Machine-learning estimates, not calculations

Q: What does estimated r2SCAN+rVV10 give for TiSe2(0001) (P-3m1) deposited on MgRh2O4(111) (Fd-3m) (remark: this method failed a lab check: work of separation)?
A: The work of separation is 1.4 J/m².

Task: estimate the estimated r2SCAN+rVV10 result for Fm-3m LaTe(100) on Cmcm HfSi2(010).
Answer: work of separation 1.91 J/m²

Task: estimate the estimated r2SCAN+rVV10 result for Pnma ZrPtGe(100) on Cmcm TiSi2(010).
Answer: work of separation 3.55 J/m²

Q: What does estimated r2SCAN+rVV10 give for Ta(110) (Im-3m) deposited on Mo2N(100) (I41/amd)?
A: The work of separation is 4.65 J/m².

Q: What does estimated r2SCAN+rVV10 give for the MgTiO3(10−14)–Re(0001) interface (remark: this method failed a lab check: a work of adhesion's change between two substrates)?
A: The work of separation is 1.42 J/m².

Task: estimate the estimated r2SCAN+rVV10 result for BeSe(110) (F-43m) deposited on Dy2O3(110) (Ia-3).
Answer: work of separation 1.8 J/m²

Q: What does estimated r2SCAN+rVV10 give for HfMo2(100) (Fd-3m) deposited on ZrB12(100) (Fm-3m)?
A: The work of separation is 6.29 J/m².

Q: What does estimated r2SCAN+rVV10 give for P42/mnm CoGa3(001) on Fm-3m NdSb(100)?
A: The work of separation is 1.87 J/m².